Estimates for ideal, clean interfaces

Q: What does ML-r2SCAN+rVV10 give for hexagonal WC(11-20) on orthorhombic Ni2Ge(100)?
A: The work of separation is 3.7 J/m².

Q: What does ML-r2SCAN+rVV10 give for ε-GaSe(0001) on cubic RbHgF3(100)?
A: The work of separation is 0.4 J/m².

Q: What does ML-r2SCAN+rVV10 give for trigonal HfTe2(0001) on hcp Lu(10-10)?
A: The work of separation is 1.7 J/m².

Task: estimate the ML-r2SCAN+rVV10 result for β-PbF2(111) on InSe(0001) (P-6m2).
Answer: work of separation 0.3 J/m²

Task: estimate the ML-r2SCAN+rVV10 result for an Al3Sc(111) coating on Nb2O5(100) (remark: this method failed a lab check: a work of adhesion's change between two substrates).
Answer: work of separation 1.5 J/m²

Q: What does ML-r2SCAN+rVV10 give for Zn(0001) on InTaO4(010) (wolframite structure) (remark: this method failed a lab check: a work of adhesion's change between two substrates)?
A: The work of separation is 0.9 J/m².

Task: estimate the ML-r2SCAN+rVV10 result for tetragonal Nb21S8(100) on rock-salt NaH(100) (remark: this method failed a lab check: work of separation).
Answer: work of separation 1.3 J/m²

Task: estimate the ML-r2SCAN+rVV10 result for cubic Co2MnGa(110) on hexagonal Zr5Al3C(10-10).
Answer: work of separation 3.7 J/m²

Q: What does ML-r2SCAN+rVV10 give for R-3m PtTe(0001) on R-3m RbHoS2(11-20) (remark: this method failed a lab check: work of separation)?
A: The work of separation is 0.4 J/m².

Q: What does ML-r2SCAN+rVV10 give for P41212 SiO2(101) on R-3c InF3(01-12)?
A: The work of separation is 2.4 J/m².

Task: estimate the ML-r2SCAN+rVV10 result for cubic ScS(100) on tetragonal LiOH(001) (remark: this method failed a lab check: work of separation).
Answer: work of separation 0.3 J/m²

Q: What does ML-r2SCAN+rVV10 give for F-43m TiPtSn(100) on Fm-3m SrS(100)?
A: The work of separation is 1.1 J/m².